Machine-learning estimates, not calculations

{"compound": "GaSb", "space_group": "F-43m", "system": "Be migration by the interstitial mechanism, zinc-blende, charge +2", "method": "ML-predicted r²SCAN", "migration barrier [eV]": 0.51}
{"compound": "wurtzite GaN", "space_group": "P63mc", "system": "Li on Ga's site next to Ta on Ga's site", "method": "ML-predicted HSE06", "remark": "shallow levels aren't counted", "transition level below conduction band (+1/0) [eV]": 2.81}
{"compound": "α-quartz SiO2", "space_group": "P3221, No. 154", "system": "Te_O-N_O pair", "method": "estimated HSE06", "remark": "shallow levels aren't counted", "transition level above valence band (0/-1) [eV]": 4.11}
{"compound": "TiO2", "space_group": "I41/amd, No. 141", "system": "diffusion of the Fe_Ti-V_Ti complex, anatase, -3 charge state", "method": "surrogate r²SCAN", "migration barrier [eV]": 2.25}
{"compound": "monoclinic HfO2", "system": "Na_i-V_Hf pair", "method": "ML-HSE06", "remark": "shallow levels aren't counted", "transition level above valence band (+2/+1) [eV]": 0.31}
{"compound": "theta-Al2O3", "system": "Si_Al-Cl_O pair", "method": "estimated HSE06", "binding energy (positive if they attract) (Cl_O(+1) + Si_Al(-1) → Cl_O–Si_Al(0)) [eV]": 1.59}
{"compound": "wurtzite AlN", "space_group": "P63mc", "system": "Sc on Al's site next to interstitial Li", "method": "surrogate HSE06", "binding energy (positive if they attract) (between neutral defects) [eV]": 0.4}
{"compound": "rhombohedral perovskite LaAlO3", "system": "Zr_La-B_La pair", "method": "ML-estimated HSE06", "remark": "shallow levels aren't counted", "transition level above valence band (+3/+2) [eV]": 0.26}